Machine-learning estimates.

Q: What does ML-r2SCAN+rVV10 with HSE06 band edges give for Pt(111) on a rutile-structured SiO₂(110) substrate?
A: The Φ_Bn is 4.14 eV.

Task: estimate the ML-r2SCAN+rVV10 with HSE06 band edges result for an Y₂C(101̄4) [R3̄m] contact on SiO₂(100) [I4̄2d] (remark: this method failed a lab check).
Answer: Φ_Bn 1.94 eV

Q: What does an ML model of a learned potential give for amorphous Ge₄₈Sb₅₂?
A: The density is 5.45 g/cc.

Task: estimate the ML-r2SCAN+rVV10 with HSE06 band edges result for Cu₂CdSnS₄(001) [I4̄2m]/BaSnO₃(110) [Pm3̄m].
Answer: valence-band edge of Cu₂CdSnS₄ above that of BaSnO₃ 2.28 eV

Task: estimate the ML-r2SCAN on a learned potential's paths result for Zn interstitial migration in O₆PYZn₂ [Pnma, No. 62] (ion charge: 2, path: the easiest).
Answer: diffusion energy barrier 0.45 eV

Task: estimate the ML model of a dielectric-dependent hybrid+SOC result for the junction between Y₀.₅Bi₀.₅ScO₃ and BaTiO₃ (substrate: PrScO₃(001)) (remark: this method failed a lab check).
Answer: valence-band edge of Y₀.₅Bi₀.₅ScO₃ above that of BaTiO₃ 0.59 eV

Q: What does ML-PBEsol give for Ga₂P(107) surface [I4/mmm, No. 139]?
A: The E_vac − E_F is 4.48 eV.

Q: What does ML-r2SCAN+rVV10 give for CHf₂Se MAX phase(202̄3) surface?
A: The γ_surf is 2.21 J/m².

Q: What does ML-r2SCAN+U give for a neutral Cr vacancy in CrInF6 [Immm] (Cr-rich)?
A: The E_form is 12.49 eV.

Task: estimate the ML-r2SCAN+rVV10 with HSE06 band edges result for a Ti atom occupying a Ta lattice site in Ag₃S₄Ta [P4̄3m, No. 215] (optimal growth conditions for forming the defect) (remark: further charges may be stable).
Answer: formation energy with the Fermi level at midgap 0.18 eV

Task: estimate the ML-RPBE result for MgN₆Sb₂Zn₃(001) surface [P2₁, No. 4].
Answer: RPBE adsorption energy of H -0.93 eV

Task: estimate the ML-r2SCAN+rVV10 with HSE06 band edges result for a LaPd₃(100) [Pm3̄m] contact on MgO(100) [Fm3̄m] (remark: this method failed a lab check).
Answer: Φ_Bn 3.58 eV

Task: estimate the ML-r2SCAN+rVV10 result for Zr(0001) on a LaInO₃(100) substrate (remark: this method failed a lab check).
Answer: work of separation W_sep 3.69 J/m²

Task: estimate the ML-r2SCAN+rVV10 result for B₆As(0001) [R3̄m] deposited on La₂O₂Se(011̄1) [P3̄m1] (remark: this method failed a lab check).
Answer: work of separation W_sep 1.54 J/m²

Q: What does ML-r2SCAN+U give for Co₅O₇Te [P2₁, No. 4]?
A: The shear modulus is 34.9 GPa.

Q: What does ML-r2SCAN+rVV10 give for Cl₂₅Hf₃I₃Pr₂Rb₁₀ [Cc, No. 9] (remark: without LO-TO splitting)?
A: The highest-frequency Γ mode without LO–TO splitting is 322 cm⁻¹.